Estimates, from a fitted model

Columns: ML-estimated band gap [eV]; ML-estimated hardness [GPa]; ML-estimated compression modulus [GPa]; ML-estimated total thermal conductivity [W/mK]; ML-estimated Young's modulus [gigapascals]
SmAg3NaSe4: 1.23 1.19 46.3 0.45 45.2
KErSiS2.8Se1.2: 3.13 2.39 29.8 1.3 41.7
AgSb3PbS6: 1.38 0.94 31.2 0.61 38.2
Cr0.0372Cu0.675Ga0.5828Ge0.365S2: 2.15 4.29 61 2.0 75
As4Ba3BiNO17: 3.87 2.92 59 1.3 65
Er0.9Lu0.1Ga3S6: 2.81 3.81 54 1.2 67
Nb2Rb2Se3S2O21: 3.50 3.29 25.3 1.6 48.3
Sr0.3Pb0.7S: 1.62 1.27 51 1.0 72
Si0.85Ge0.15Bi2Te4: 0.26 0.80 34.3 0.70 47.3
MgCr1.9Ru0.1O4 (space group I41/amd, No. 141): 2.58 12.5 182 10 186
SnAg2Te3: 0.23 1.15 36.0 0.57 32.2
HfNi0.99Cu0.01Sn: 0.50 6.5 131 7.6 177
ScB2S4F: 2.63 3.46 34.1 3.7 48.4
InYbN2 (space group Fm-3m, No. 225): 1.90 12.3 174 9 231
Cs3NaZr3Se8: 1.59 1.79 26.2 0.59 39.1
W2FeS4: 0.69 4.93 104 4.5 132
Eu7.92Nd0.08Sn4O15: 1.79 6.5 103 2.6 126
Cs0.08K1.92CuW2O8: 2.49 5.3 54 2.1 70
AlCoGeS4: 1.65 4.28 43.4 2.3 68
In3GaSb4 (space group I-42m): 0.24 3.03 48.5 6.1 60
AgH4IO2: 3.69 0.76 19.7 0.8 18.7
Y0.39Al0.61N: 4.03 14.1 153 6.0 218
TiIO: 1.73 4.10 34.8 2.9 60
PbCuTlSe3: 0.60 1.04 33.9 0.54 37.3
Ca2Cd(BO2)6: 5.16 6.1 84 3.0 103
GdClO0.75S0.25: 4.52 3.26 81 1.9 95
Ga2SiGeS6: 2.83 3.09 33.7 1.6 48.6
Pd2CuBr2O8: 1.81 3.22 29.8 2.5 43.8
Ba2NF: 1.93 3.05 49.3 1.1 60
Ba2As1.31Bi0.69S5: 1.69 1.25 33.8 0.54 45.7
NdBaO3: 4.21 4.86 102 2.3 122
La0.97Fe0.03AgOTe: 1.95 2.76 66 1.5 74